Neural-network predictions for materials that may not exist.

With ML-r²SCAN+rVV10, we obtain for the (011) surface plane of orthorhombic Tl2PtS2 in Immm, orthorhombic a filled surface states above valence top of 0.121 eV.

Calculations on the (20-1) surface plane of monoclinic SrSn(AsO4)2 in C2/c, monoclinic with ML-r2SCAN meta-GGA yield a filled surface states above valence top of 0.504 eV.